Sr2CaSi2O7 (P-421m) | ML-r2SCAN | mean lattice thermal conductivity with one isotope of each element at 300 K by the Boltzmann equation in r2SCAN: 1.8 W/(m K)
BeGeN₂ (Pna2₁, no. 33) | ML-r2SCAN | static permittivity: 9
zirconium(0001)/ML hafnium diselenide contact | ML-r²SCAN+rVV10 with HSE06 band edges (remark: this method failed a lab check) | electron barrier: 0.2 eV
Sc14HfTi (Amm2), (100) surface | ML-r2SCAN | surface energy: 1.3 J/m2